compound & space group & system & method & remark & result \\
\hline
Sc3Au on top of amorphous HfO2, interfacial oxygen 7 nm⁻² & - & - & ML-r2SCAN & a learned potential made the glass & unrelaxed work of separation 3.8 J/m² \\
MnCuAu & Pnma & diffusion of interstitial Mn, ion charge: 1, path: the easiest & ML-r2SCAN on a learned potential's paths & - & migration barrier 0.6 eV \\
MnRhIrO6 & P-31c & - & ML-r2SCAN+U & - & bulk modulus 145 GPa \\
Ni2HgCd & F-43m & (110) surface plane & ML-r2SCAN & - & surface energy 0.9 J/m² \\
amorphous Ge30Sb31Sc39 & - & - & ML-r2SCAN with HSE06's shift & a learned potential made the glass; this method failed a lab check & predicted Tauc gap 1.5 eV \\
monolayer ZrSe2 on Au(100) & - & - & ML-r2SCAN+rVV10 & - & unrelaxed work of separation 0.7 J/m² \\
Mn(SPd2)2(PF6)2 & Fdd2 & - & ML-r2SCAN+U & without LO-TO splitting & highest zone-center phonon 946 cm⁻¹ \\
orthorhombic InI(010) covered by monoclinic InNbO4(010), lattice match 2 & - & - & ML-r2SCAN+rVV10 with HSE06 band edges & - & valence offset (film less substrate) -3.0 eV \\